## tetragonal Ni$_2$GeS$_4$ [P$\bar{4}$2m]
ML-r2SCAN+rVV10 results
electron band mass: 1.1 m₀

## FrLiCdSnS4 [I-4]
ML-r2SCAN+rVV10 results
electron band mass: 0.3 m₀

## triclinic C$_{36}$H$_{30}$N$_4$ [P$\bar{1}$]
ML-r2SCAN+rVV10 results
electron band mass: 5 m₀

## Hg3ZnF8 [Pm-3m]
ML-DFT-r2SCAN results
electron band mass: 0.4 m₀

## rhombohedral Ho$_2$CdMnO$_6$ [R$\bar{3}$]
ML-r2SCAN+U results
electron band mass: 2.5 m₀

## triclinic C$_{18}$H$_{28}$MnP$_6$O$_2$S$_2$ [P$\bar{1}$]
ML-r2SCAN+rVV10 results
electron band mass: 7 m₀

## monoclinic C$_{10}$H$_{14}$CrN$_2$NaO$_8$ [C2/c]
ML-r2SCAN+rVV10 results
electron band mass: 17 m₀

## orthorhombic Ag$_2$HgRuS$_4$ [Pmn2$_1$]
ML-DFT-r2SCAN results
electron band mass: 0.9 m₀